Output of a DFT surrogate for materials that may not exist (not calculations)

Within ML-r2SCAN meta-GGA, NbPd$_5$P in P4/mmm is found to have an unscreened Drude plasma frequency ħω_p of 3.0 eV.
RbCd$_2$F$_5$ in Immm was studied in ML-r2SCAN with spin–orbit coupling, where its conduction-band spin-splitting constant α equals 0.000 eV Å.
Ruddlesden-Popper Sr$_3$Mn$_2$O$_7$ (absolute temperature 300 K) was studied in ML-r2SCAN+U, where its frequency at 90% cumulative lattice thermal conductivity equals 327 1/cm.
Fe$_3$Cr$_2$Ir$_4$ in C2/m was studied in ML-r2SCAN meta-GGA, where its C$_{33}$ equals 377 GPa.
BaHf$_3$Al$_3$ in P2$_1$/m was studied in ML-r2SCAN meta-GGA, where its interband contribution to ε$_2$ at 1.5 eV equals 23.
a LuTaO$_4$(11$\bar{1}$)/monoclinic ZrO$_2$(11$\bar{1}$) stack was studied in ML-r2SCAN+rVV10, where its interfacial dipole shift equals 0.2 eV.
Within ML-r2SCAN meta-GGA, Sr$_3$Si$_2$Pd$_3$Rh$_4$ in Cmcm is found to have an interband contribution to ε$_2$ at 1 eV of 33.
Within ML-r2SCAN+rVV10, ZrGa$_4$NiAg$_2$S$_{10}$ in I222 is found to have a band-gap shift per unit pressure of -32 meV/GPa.